These calculated values have been blurred a little, so none is exact

Task: estimate the approximate hybrid DFT (HSE06) result for a nitrogen-for-oxygen substitution neighboring the copper interstitial in m-hafnium oxide.
Answer: binding energy (positive if they attract) (between neutral defects) 4.17 eV